# ML estimates for real and hypothetical materials

crystal & symmetry & method & shear modulus G [GPa] \\
\hline
LuCuGeH2 & No. 194 & ML-PBEsol & 71 \\